Estimates, from a fitted model

Columns: ML-estimated fundamental band gap [eV]; ML-estimated Debye temperature [K]; ML-estimated coefficient of thermal conductivity [W/(cm K)]; ML-estimated volume per atom [Å³]
Sr2La2S2O3, 3.70, 310, 0.022, 20.9
SrCaTe2O6, 3.82, 280, 0.015, 17.21
VH7C3S2, 2.88, 280, 0.025, 11.05
titanium cobalt nickel oxide (TiCo0.27Ni0.73O3), 2.29, 590, 0.034, 10.20
H5As2SnCBr3, 2.34, 150, 0.010, 19.74
Ba4Ge3S8.6O0.4Cl2, 3.02, 220, 0.0075, 27.8
V0.85Cr0.15Ag2I3O11, 2.29, 220, 0.0074, 14.64
Sr3Sc2Zn2S2O5, 3.65, 380, 0.022, 15.74